Rough figures, taken from calculations and perturbed at random

Calculations on a defect pair of aluminum incorporated on the silicon sublattice and vanadium incorporated on the silicon sublattice in 4H-carborundum [#186] with approximate HSE06 hybrid DFT yield an association energy for (Al(Si)-vanadium(Si))^0 from Al(Si)^-1 + vanadium(Si)^+1 (energy cost of separating the pair) of 0.38 eV.

With approximate HSE06 hybrid DFT, we obtain for the C(O)–Mg(Al) pair in sapphire (aluminum(III) oxide) an association energy for (C(O)-Mg(Al))^+1 from C(O)^+2 + Mg(Al)^-1 (energy cost of separating the pair) of 1.46 eV.